# A fitted model's guesses for materials that may not exist (not calculations)

When a-WH (atomic ratio W:H = 71:29, density 2.080 g/cm³) is calculated with ML-r2SCAN+rVV10 (remark: a learned potential made the glass), the Young's modulus is 223 GPa.
We ran ML-r2SCAN+rVV10 on a-In$_{31.1}$Si$_{5.4}$Ga$_{2.3}$O$_{61.1}$ (remark: a learned potential made the glass) and found that its Young's modulus is 102 GPa.
When amorphous La56Zr37Te7 oxide is calculated with ML-r2SCAN+rVV10 (remark: a learned potential made the glass), the Young's modulus is 91 GPa.
We ran ML-r2SCAN+rVV10 on a-Si$_{20.3}$Mg$_{15.6}$Al$_{3.1}$O$_{60.9}$ (remark: a learned potential made the glass) and found that its Young's modulus is 93 GPa.
When a-Si$_{26.7}$Ca$_{9.9}$O$_{63.4}$ is calculated with ML-r2SCAN+rVV10 (remark: a learned potential made the glass), the Young's modulus is 66 GPa.
When a-La$_{31.8}$K$_{13.6}$O$_{54.5}$ is calculated with ML-r2SCAN+rVV10 (remark: a learned potential made the glass), the Young's modulus is 54 GPa.
When amorphous iron-tantalum-cobalt-boron (44 at.% Fe, 12 at.% Ta, 6 at.% Co and 38 at.% B) is calculated with ML-r²SCAN (remark: a learned potential made the glass; the modulus is about 15% above a fully relaxed glass's), the Young's modulus is 221 GPa.
We ran ML-r2SCAN+rVV10 on amorphous Te70Nb20W10 oxide (remark: a learned potential made the glass) and found that its Young's modulus is 52 GPa.
We ran ML-r2SCAN+rVV10 on a-Si$_{32}$Sr$_2$O$_{66}$ (remark: a learned potential made the glass) and found that its Young's modulus is 67 GPa.
When a-Si$_{19.8}$Nb$_{11.6}$O$_{68.6}$ is calculated with ML-r2SCAN+rVV10 (remark: a learned potential made the glass), the Young's modulus is 58 GPa.
When amorphous In55B22Al23 oxide is calculated with ML-r2SCAN+rVV10 (remark: a learned potential made the glass), the Young's modulus is 102 GPa.
We ran ML-r2SCAN+rVV10 on amorphous Sn63In23Si9Al5 oxide (remark: a learned potential made the glass) and found that its Young's modulus is 119 GPa.
We ran ML-r2SCAN+rVV10 on amorphous C40Mo39H21 at 2.109 g/cm³ (remark: a learned potential made the glass) and found that its Young's modulus is 207 GPa.
When a-Te$_{21.1}$Ta$_{8.6}$Hf$_{2.2}$O$_{68.1}$ is calculated with ML-r2SCAN+rVV10 (remark: a learned potential made the glass), the Young's modulus is 60 GPa.
When a-Al$_{34.7}$Mg$_{9.8}$O$_{42.7}$N$_{12.8}$ is calculated with ML-r2SCAN+rVV10 (remark: a learned potential made the glass), the Young's modulus is 163 GPa.
When amorphous Bi62Ti33Ge5 oxide is calculated with ML-r2SCAN+rVV10 (remark: a learned potential made the glass), the Young's modulus is 64 GPa.
When a-Bi$_{18.8}$B$_{11.1}$Ti$_{8.4}$O$_{61.7}$ is calculated with ML-r2SCAN+rVV10 (remark: a learned potential made the glass), the Young's modulus is 59 GPa.
When a-Al$_{32.8}$La$_{7.2}$O$_{60}$ is calculated with ML-r2SCAN+rVV10 (remark: a learned potential made the glass), the Young's modulus is 125 GPa.
When a-Mg$_{24.1}$Si$_{20.6}$O$_{35.4}$N$_{19.9}$ is calculated with ML-r2SCAN+rVV10 (remark: a learned potential made the glass), the Young's modulus is 139 GPa.
When a-CoBC (atomic ratio Co:B:C = 49:22:29) is calculated with ML-r²SCAN (remark: a learned potential made the glass; the modulus is about 15% above a fully relaxed glass's), the Young's modulus is 190 GPa.
We ran ML-r2SCAN+rVV10 on a-Zr$_{14.3}$Hf$_{10.8}$Al$_{9.8}$O$_{65}$ (remark: a learned potential made the glass) and found that its Young's modulus is 146 GPa.
We ran ML-r2SCAN+rVV10 on a-Si$_{29.1}$Y$_{10.2}$O$_{35.2}$N$_{25.5}$ (remark: a learned potential made the glass) and found that its Young's modulus is 130 GPa.
We ran ML-r2SCAN+rVV10 on amorphous Ni75Zr17Al8 oxide (remark: a learned potential made the glass) and found that its Young's modulus is 116 GPa.
When a-B$_{25.1}$Hf$_{12.4}$O$_{62.5}$ is calculated with ML-r2SCAN+rVV10 (remark: a learned potential made the glass), the Young's modulus is 71 GPa.